Surrogate-model predictions

marcasite-type nickel diantimonide (010)/A15 tungsten(100) by ML-estimated r2SCAN+rVV10 => W_sep 3.15 J m⁻²
cubic titanium carbide (100)/trigonal Ni2In3(01-11) by ML-estimated r2SCAN+rVV10 => W_sep 2.37 J m⁻²
hexagonal Ta4AlC3(0001)/rhombohedral SrSn2As2(0001) by ML-estimated r2SCAN+rVV10 => W_sep 1.75 J m⁻²
monoclinic titanium monoxide (20-1)/tetragonal zirconium dihydride (101) by ML-estimated r2SCAN+rVV10 => W_sep 2.02 J m⁻²
P-4m2 AlInAs2(100) [zincblende (110)] on Pm-3m SrTiO3(100) by ML-estimated r2SCAN+rVV10 => W_sep 1.03 J m⁻²
hexagonal zirconium(10-11)/calcium ferrite-type strontium indate (100) by ML-estimated r2SCAN+rVV10 (remark: this method failed a lab check: work of separation) => W_sep 4.55 J m⁻²
hexagonal aluminum diboride (10-11)/rhombohedral PdCoO2(01-12) by ML-estimated r2SCAN+rVV10 => W_sep 2.33 J m⁻²
orthorhombic tungsten ditelluride (001)/bct indium(101) by ML-estimated r2SCAN+rVV10 => W_sep 0.44 J m⁻²
face-centered cubic silver(111)/orthorhombic silicon diselenide (110) by ML-estimated r2SCAN+rVV10 (remark: this method failed a lab check: work of separation) => W_sep 0.39 J m⁻²
cubic gallium arsenide (110)/tetragonal copper(I) sulfide (101) by ML-estimated r2SCAN+rVV10 => W_sep 0.69 J m⁻²
cubic germanium(110)/orthorhombic indium monosulfide (010) by ML-estimated r2SCAN+rVV10 => W_sep 1.36 J m⁻²
monoclinic Pt3Si(11-1)/rhombohedral GST124(0001) by ML-estimated r2SCAN+rVV10 (remark: this method failed a lab check: work of separation) => W_sep 1.17 J m⁻²
cubic BaNbO3(100)/rhombohedral KHoS2(0001) by ML-estimated r2SCAN+rVV10 (remark: this method failed a lab check: work of separation) => W_sep 0.74 J m⁻²
cubic PtSn2(110)/cubic beryllium selenide (110) by ML-estimated r2SCAN+rVV10 (remark: this method failed a lab check: work of separation) => W_sep 0.32 J m⁻²
orthorhombic rhodium(III) sulfide (010)/half-Heusler TaRuSb(110) by ML-estimated r2SCAN+rVV10 => W_sep 2.95 J m⁻²
I4/mcm Zr2Ni(110) on P63/mmc Tc(10-10) by ML-estimated r2SCAN+rVV10 => W_sep 4.94 J m⁻²
trigonal tellurium(10-10)/tetragonal zinc germanium arsenide (100) by ML-estimated r2SCAN+rVV10 => W_sep 0.62 J m⁻²
I-4 Ti3Ge(101) on P63/mmc Ti(0001) by ML-estimated r2SCAN+rVV10 => W_sep 4.08 J m⁻²
hexagonal Zr5Ge3(10-10)/monoclinic lanthanum disilicate (011) by ML-estimated r2SCAN+rVV10 (remark: this method failed a lab check: work of separation) => W_sep 1.65 J m⁻²
orthorhombic platinum silicide (100)/hexagonal niobium nitride (10-10) by ML-estimated r2SCAN+rVV10 => W_sep 1.95 J m⁻²
tetragonal tetrapalladium sulfide (001)/rhombohedral KLaO2(10-14) by ML-estimated r2SCAN+rVV10 (remark: this method failed a lab check: work of separation) => W_sep 1.6 J m⁻²
cubic Cu3Au(110)/tetragonal Ti5Te4(100) by ML-estimated r2SCAN+rVV10 => W_sep 1.06 J m⁻²
hexagonal Nb5N6(10-12)/triclinic HZO(101) [baddeleyite (-101)] by ML-estimated r2SCAN+rVV10 (remark: this method failed a lab check: work of separation) => W_sep 2.49 J m⁻²
monoclinic zinc pyrovanadate (110)/tetragonal tellurium dioxide (110) by ML-estimated r2SCAN+rVV10 => W_sep 0.72 J m⁻²
cubic ZrIr3(100)/face-centered cubic gold(111) by ML-estimated r2SCAN+rVV10 => W_sep 3.68 J m⁻²
antifluorite diiridium phosphide (110)/orthorhombic strontium pyroniobate (010) by ML-estimated r2SCAN+rVV10 (remark: this method failed a lab check: work of separation) => W_sep 1.02 J m⁻²
rhombohedral antimony(0001)/B2 YbIn(110) by ML-estimated r2SCAN+rVV10 => W_sep 0.97 J m⁻²
hexagonal zirconium(0001)/cubic Pd3Sn(100) by ML-estimated r2SCAN+rVV10 => W_sep 4.8 J m⁻²
cubic MgAg(110)/tetragonal dimolybdenum boride (001) by ML-estimated r2SCAN+rVV10 => W_sep 2.95 J m⁻²
Cu3Au(111)/Mg-ended magnesium diboride (0001) interface by ML-estimated r2SCAN+rVV10 (remark: this method has passed no lab check, and failed one on pairs that react) => W_sep 2.75 J m⁻²
Cu3Au-type NbIr3(111)/orthorhombic V2B3(111) by ML-estimated r2SCAN+rVV10 => W_sep 4.44 J m⁻²
D019 trititanium aluminide (0001)/hexagonal LaCu2(0001) by ML-estimated r2SCAN+rVV10 => W_sep 3.45 J m⁻²